| Formula | Space group | Theory | Plasma frequency [eV] |
|---|---|---|---|
| Al7Co2Fe5 | P2/m, #10 | ML-r2SCAN | 2.49 |
| BaNi9P5 | P63/mmc, #194 | ML-r2SCAN | 2.36 |
| Al8SiIrPtAu2 | P3 | ML-r2SCAN | 4.83 |
| Hf4MoN | Pm, #6 | ML-r2SCAN | 2.86 |
| Be3VW | Cmcm, #63 | ML-r2SCAN | 3.89 |
| LaSnTi | Imma, #74 | ML-r2SCAN | 1.81 |
| Y3CuAl3Sn2 | P-62m | ML-r2SCAN | 3.53 |
| Fe6MgZn | P4/mmm, #123 | ML-r2SCAN | 5.36 |